Surrogate-model predictions

V3Ge(100) on a NiAl(110) substrate
functional: estimated r2SCAN+rVV10
W_sep: 3.38 J/m2

YbHg(110) on a CdF2(110) substrate
functional: estimated r2SCAN+rVV10
remark: this method failed a lab check: work of separation
W_sep: 2.23 J/m2

XeF2(101) on a SrS(100) substrate
functional: estimated r2SCAN+rVV10
W_sep: 0.65 J/m2

Ti5Te4(100) on a cubic CdS(110) substrate
functional: estimated r2SCAN+rVV10
remark: this method failed a lab check: work of separation
W_sep: 0.3 J/m2

S-ended 211 MAX-structured Ti2SC(0001)–Pt(001) interface
functional: estimated r2SCAN+rVV10
remark: this method has passed no lab check, and failed one on pairs that react
W_sep: 2.31 J/m2

LaCuO2(01-12) on a SrSe(100) substrate
functional: estimated r2SCAN+rVV10
W_sep: 0.61 J/m2

NbIr(110) on a BaSnO3(110) substrate
functional: estimated r2SCAN+rVV10
remark: this method failed a lab check: work of separation
W_sep: 2.84 J/m2

RuAl(110) on Ga-ended Ti2GaC(0001) (211 MAX structure)
functional: estimated r2SCAN+rVV10
remark: this method has passed no lab check, and failed one on pairs that react
W_sep: 3.81 J/m2

LiBr(100) on a Sm2O2S(01-11) substrate
functional: estimated r2SCAN+rVV10
W_sep: 0.6 J/m2

ZrRu(111) on an AlAs(111)A substrate
functional: estimated r2SCAN+rVV10
remark: this method failed a lab check: work of separation
W_sep: 3.5 J/m2

CaAg(010) on a CoGe(110) substrate
functional: estimated r2SCAN+rVV10
W_sep: 2.1 J/m2

Cr3Si(100) on a Fe2B(001) substrate
functional: estimated r2SCAN+rVV10
W_sep: 5.09 J/m2

AuSn(10-11) on a Mo3Al2C(100) substrate
functional: estimated r2SCAN+rVV10
W_sep: 2.67 J/m2

Cu3Au(100) on a rhombohedral CuAlO2(01-12) substrate
functional: estimated r2SCAN+rVV10
remark: this method failed a lab check: work of separation
W_sep: 1.42 J/m2

NbO(110) on a PrScO3(001) substrate
functional: estimated r2SCAN+rVV10
remark: this method failed a lab check: work of separation
W_sep: 2.22 J/m2

I4/mmm Pt2Si(112) on P4/mmm FePt(001)
functional: estimated r2SCAN+rVV10
W_sep: 4 J/m2

GaAs(111)B on a NaYS2(0001) substrate
functional: estimated r2SCAN+rVV10
W_sep: 0.78 J/m2

Li(111) on a Pt(100) substrate
functional: estimated r2SCAN+rVV10
W_sep: 4.13 J/m2

Ni3S2(10-11) on an InGaSb2(001) [zincblende (100)] substrate
functional: estimated r2SCAN+rVV10
remark: this method failed a lab check: work of separation
W_sep: 0.93 J/m2

Sr2Si(100) on a Rb2PtC2(11-20) substrate
functional: estimated r2SCAN+rVV10
W_sep: 0.74 J/m2

CoAl(110) on an YNiBi(110) substrate
functional: estimated r2SCAN+rVV10
remark: this method failed a lab check: work of separation
W_sep: 2.35 J/m2

C2/m TiO(201) on Fm-3m LaP(100)
functional: estimated r2SCAN+rVV10
remark: this method failed a lab check: work of separation
W_sep: 1.7 J/m2

Hf2S(10-12) on an YB2(10-11) substrate
functional: estimated r2SCAN+rVV10
W_sep: 2.72 J/m2

Pt3Ge2(001) on an Al(111) substrate
functional: estimated r2SCAN+rVV10
W_sep: 2.23 J/m2